# Approximate values from a learned model for materials that may not exist (not simulated directly)

ML-r²SCAN run on Ge2Nb2O7 in P21, no. 4 finished: vibrational Helmholtz free energy at 100 K = 64 meV atom⁻¹
ML-r2SCAN+rVV10 run on Mg3Hf2O5(OH)4 in P31m, no. 157 finished: vibrational Helmholtz free energy at 100 K = 121 meV atom⁻¹
ML-r²SCAN run on ZrInNi7P3Os in P-42m, no. 111 finished: vibrational Helmholtz free energy at 100 K = 35 meV atom⁻¹
ML-r2SCAN+rVV10 run on Ba3Si2O5(OH)4 in P63cm, no. 185 finished: vibrational Helmholtz free energy at 100 K = 120 meV atom⁻¹
ML-r2SCAN+rVV10 run on Mg3Au3Sb4 in I-43d, no. 220 finished: vibrational Helmholtz free energy at 100 K = 13 meV atom⁻¹
ML-r²SCAN run on Mg2H3Cl in P-3m1, no. 164 finished: vibrational Helmholtz free energy at 100 K = 114 meV atom⁻¹
ML-r2SCAN+rVV10 run on Cs6ZnHgTeSe7 in I212121 finished: vibrational Helmholtz free energy at 100 K = 3 meV atom⁻¹
ML-r²SCAN run on NiAuCr4S8 in F-43m finished: vibrational Helmholtz free energy at 100 K = 41 meV atom⁻¹
ML-r2SCAN+rVV10 run on GaCr3NbSb8 in R3m, no. 160 finished: vibrational Helmholtz free energy at 100 K = 21 meV atom⁻¹
ML-r²SCAN run on rubidium fluoride in Fm-3m, no. 225 finished: vibrational Helmholtz free energy at 100 K = 17 meV atom⁻¹
ML-r²SCAN run on Mg2ZrAlB8 in Pm, no. 6 finished: vibrational Helmholtz free energy at 100 K = 93 meV atom⁻¹
ML-r2SCAN+rVV10 run on PS2 in C2, no. 5 finished: vibrational Helmholtz free energy at 100 K = 44 meV atom⁻¹
ML-r²SCAN run on Na7La4UZn2S14 in R3, no. 146 finished: vibrational Helmholtz free energy at 100 K = 27 meV atom⁻¹
ML-r²SCAN run on Mn4Al3Rh2 in P21/c, no. 14 finished: vibrational Helmholtz free energy at 100 K = 36 meV atom⁻¹
ML-r2SCAN+rVV10 run on YCuZrS4 in Imma, no. 74 finished: vibrational Helmholtz free energy at 100 K = 33 meV atom⁻¹
ML-r²SCAN run on CuRbGa2O4 in P-6m2 finished: vibrational Helmholtz free energy at 100 K = 57 meV atom⁻¹
ML-r²SCAN run on YPd7Te2 in I4cm, no. 108 finished: vibrational Helmholtz free energy at 100 K = 14 meV atom⁻¹
ML-r²SCAN run on Y3Zr2VCrO14 in Amm2 finished: vibrational Helmholtz free energy at 100 K = 67 meV atom⁻¹
ML-r2SCAN+rVV10 run on Rb5Au3O2 in Pbam finished: vibrational Helmholtz free energy at 100 K = 11 meV atom⁻¹
ML-r²SCAN run on langasite in P3, no. 143 finished: vibrational Helmholtz free energy at 100 K = 66 meV atom⁻¹
ML-r²SCAN run on LiMg(SO4)F in Pnma, no. 62 finished: vibrational Helmholtz free energy at 100 K = 87 meV atom⁻¹
ML-r2SCAN+rVV10 run on Ba6Sn2B4Se3S13 in Cc, no. 9 finished: vibrational Helmholtz free energy at 100 K = 39 meV atom⁻¹
ML-r²SCAN run on Fe2GeB2O8 in Pbcn, no. 60 finished: vibrational Helmholtz free energy at 100 K = 96 meV atom⁻¹
ML-r²SCAN run on Lu2ZrO5 in P1, no. 1 finished: vibrational Helmholtz free energy at 100 K = 60 meV atom⁻¹
ML-r2SCAN+rVV10 run on K2Sc2SnSe6 in C2/m, no. 12 finished: vibrational Helmholtz free energy at 100 K = 21 meV atom⁻¹
ML-r²SCAN run on Sr2CaGa2P4 in C2/m, no. 12 finished: vibrational Helmholtz free energy at 100 K = 31 meV atom⁻¹
ML-r2SCAN+rVV10 run on Cu2HgCaTe4 in I-42m, no. 121 finished: vibrational Helmholtz free energy at 100 K = 9 meV atom⁻¹
ML-r²SCAN run on Y3TlBi4O12 in Pnma, no. 62 finished: vibrational Helmholtz free energy at 100 K = 47 meV atom⁻¹
ML-r²SCAN run on MgCuS4 in P2/c, no. 13 finished: vibrational Helmholtz free energy at 100 K = 39 meV atom⁻¹
ML-r2SCAN+U run on Ni2MoF8 in C2/m, no. 12 finished: vibrational Helmholtz free energy at 100 K = 52 meV atom⁻¹
ML-r²SCAN run on MgGe(AsO4)2 in C2/m, no. 12 finished: vibrational Helmholtz free energy at 100 K = 80 meV atom⁻¹
ML-r²SCAN run on MgAl3CN5 in Fm-3m, no. 225 finished: vibrational Helmholtz free energy at 100 K = 101 meV atom⁻¹